Machine-learning estimates, not calculations

We ran estimated r2SCAN on Ca atom at an interstitial site in charge state +2 in Hf0.5Zr0.5O2 in hafnia's polar orthorhombic form, with Hf and Zr in alternate (001) planes and found that its migration energy is 2.13 eV.

We ran ML-estimated HSE06 on the Cu_i-H_i complex in m-ZrO2 (remark: shallow levels aren't counted) and found that its +3/+2 charge-state transition energy above the VBM is 2.08 eV.

When the In_Zn-Ni_i pair in wurtzite ZnO is calculated with ML-HSE06 (remark: shallow levels aren't counted), the +3/+2 charge-state transition energy above the VBM is 0.32 eV.

When Sn at an In site next to a Zr_In substitution in zinc-blende InP is calculated with ML-predicted HSE06, the binding energy of the complex formed via Sn_In(+1) + Zr_In(+1) → Sn_In–Zr_In(+2) is -0.28 eV.

We ran estimated HSE06 on a Zr atom occupying a Hf site next to an extra, interstitial Cr atom in polar orthorhombic HfO2 (remark: shallow levels aren't counted) and found that its ε(0/-1) above the valence band maximum is 4.95 eV.

When a P_O substitution paired with an extra, interstitial H atom in α-quartz SiO2 is calculated with ML-HSE06, the pair binding energy for a Fermi level at the conduction band's bottom is -0.42 eV.

We ran ML-r2SCAN on Li_Y with a neighbouring V_Y carrying total charge -5 in YOF (space group R-3m) (rhombohedral) and found that its activation energy for migration is 2.49 eV.

When interstitially diffusing Mn in the +3 charge state in TiO2 (space group P42/mnm) (rutile) is calculated with surrogate r2SCAN, the long-range migration barrier is 1.1 eV.